- Be3CrO6 (Cmce): ML-r²SCAN+rVV10 DOS effective mass m*_DOS (holes) 4 mₑ
- Mn2As4O13 (P21/c): ML-r²SCAN+U DOS effective mass m*_DOS (holes) 9 mₑ
- BiVW2O8 (P-3m1): ML-r²SCAN+U DOS effective mass m*_DOS (holes) 6 mₑ
- Mn3TiO8 (P6_3mc): ML-r²SCAN+U DOS effective mass m*_DOS (holes) 10 mₑ
- Cs6CdBr8 (Fm-3m): ML-r²SCAN+rVV10 DOS effective mass m*_DOS (holes) 17 mₑ
- CsBaH3 (Pnma): ML-r²SCAN DOS effective mass m*_DOS (holes) 2.1 mₑ
- SrBe3In2Si4O14 (P2_1/m): ML-r²SCAN DOS effective mass m*_DOS (holes) 10 mₑ
- CsLiBrCl (P4/nmm): ML-r²SCAN+rVV10 DOS effective mass m*_DOS (holes) 6 mₑ
- RbRhF5 (I4/mmm): ML-r²SCAN DOS effective mass m*_DOS (holes) 14 mₑ
- AlSnBr7 (P-1): ML-r²SCAN+rVV10 DOS effective mass m*_DOS (holes) 8 mₑ
- CaGdTiTaO7 (Imma): ML-r²SCAN DOS effective mass m*_DOS (holes) 2.9 mₑ
- ErPa2TlTe4O3 (P1): ML-r²SCAN DOS effective mass m*_DOS (holes) 1.5 mₑ
- Ba6CdSbTeAs3 (P2_13): ML-r²SCAN+rVV10 DOS effective mass m*_DOS (holes) 3.0 mₑ
- SrTl2PdF6 (Fm-3m): ML-r²SCAN DOS effective mass m*_DOS (holes) 9 mₑ
- Ca2TiO3F (P-1): ML-r²SCAN+U DOS effective mass m*_DOS (holes) 14 mₑ
- Ni3CrO8 (R3m): ML-r²SCAN+U DOS effective mass m*_DOS (holes) 8 mₑ
- AcCuAsH (P3m1): ML-r²SCAN DOS effective mass m*_DOS (holes) 0.7 mₑ
- CsSmO2 (P63/mmc): ML-r²SCAN DOS effective mass m*_DOS (holes) 8 mₑ
- Cs2RbGaF6 (Fm-3m): ML-r²SCAN DOS effective mass m*_DOS (holes) 33 mₑ
- Ag3Bi3SiSe8 (P-4): ML-r²SCAN+rVV10 DOS effective mass m*_DOS (holes) 1.2 mₑ
- Ba4CaO5 (I4/m): ML-r²SCAN DOS effective mass m*_DOS (holes) 3.7 mₑ
- Tl3Sc3TeSe8 (R-3m): ML-r²SCAN DOS effective mass m*_DOS (holes) 0.7 mₑ
- LiPrGeO4 (Pbcn): ML-r²SCAN DOS effective mass m*_DOS (holes) 5 mₑ
- K2U3P6H4S20 (P1): ML-r²SCAN+U DOS effective mass m*_DOS (holes) 7 mₑ
- Sr2SiO4 (I4/mmm): ML-r²SCAN DOS effective mass m*_DOS (holes) 3.5 mₑ
- NaTbCdTe3 (Cmcm): ML-r²SCAN+rVV10 DOS effective mass m*_DOS (holes) 0.9 mₑ
- LiBiSe2 (R-3m): ML-r²SCAN+rVV10 DOS effective mass m*_DOS (holes) 2.0 mₑ
- Rb7V3SO9 (Cc): ML-r²SCAN DOS effective mass m*_DOS (holes) 14 mₑ
- In2CrTiCl8 (P-1): ML-r²SCAN+U+rVV10 DOS effective mass m*_DOS (holes) 2.8 mₑ
- C4H8CuN2O6 (C2/c): ML-r²SCAN+U+rVV10 DOS effective mass m*_DOS (holes) 12 mₑ
- Ag2CaNiF6 (P2/c): ML-r²SCAN+U DOS effective mass m*_DOS (holes) 13 mₑ
- Be8Se7S (R32): ML-r²SCAN DOS effective mass m*_DOS (holes) 1.4 mₑ